Source of all values: a machine-learned model estimating the named method's output, not calculations or measurements. Some random noise has been added.

According to estimated HSE06, the binding energy (positive if they attract) (between neutral defects) for a pair made of a Ni interstitial and a Ti interstitial in corundum (Al$_2$O$_3$) equals 1.00 eV.
Within estimated r²SCAN, the relaxed interfacial work of separation for TiN (001)/B-terminated aluminium diboride-type MgB<sub>2</sub> (0001) with boron at 0.14 monolayer coverage between film and substrate (remark: not checked against measurements) comes to 1.6 J/m².
The estimated HSE06 data give the binding energy E_b for neutral pair from neutral constituents (isolated defects minus complex) for the Cl(C)–Nb(i) complex in cubic carbon (No. 227) as 3.61 eV.
[estimated r²SCAN] The segregation energy for an extra iron atom between lattice sites at the interface of Yb on Ge (110) (remark: an idealized interface) is -2.1 eV.
This section concerns the complex formed when an interstitial silver atom joins the vacancy-dopant cluster Be2V in germanium, whose trapping energy (energy released when the neutral cluster binds one more neutral interstitial) in estimated HSE06 is 3.4 eV.
The table lists the estimated HSE06 association energy for neutral defects (isolated defects minus complex) for a germanium–nitrogen defect pair (Ge<sub>Cd</sub>–N<sub>Te</sub>) in cubic CdTe as about 2.17 eV.
In the estimated HSE06 description of the complex formed when interstitial lithium joins the vacancy-centred Te2V cluster in diamond-cubic germanium (Fd-3m), the trapping energy (energy released when the neutral cluster binds one more neutral interstitial) is 1.4 eV.
Density functional theory with estimated HSE06 puts the association energy (energy released on pairing) for neutral pair from neutral constituents for interstitial tantalum neighboring interstitial oxygen in zincblende SiGe (ordered alloy phase) at 0.8 eV.
For the Zn_i defect at the junction of Ba<sub>0.8</sub>La<sub>0.2</sub>O<sub>1.1</sub> and Si (001) (remark: an idealized interface; a learned potential made the glass), the estimated r²SCAN segregation energy is -1.47 eV.
The short answer is that the estimated r²SCAN segregation energy (dopant energy at the best interface site minus that inside the semiconductor) for the W_i defect in the interfacial region of LaSn<sub>3</sub>/Si (001) (remark: an idealized interface) is -2.25 eV.
In the case of a single aluminum atom replacing Te in the first coordination shell of an adsorbed scandium atom in ML MoTe<sub>2</sub>, the binding energy (neutral pair relative to its separate neutral parts, positive if bound) from estimated HSE06 is about 1.0 eV.
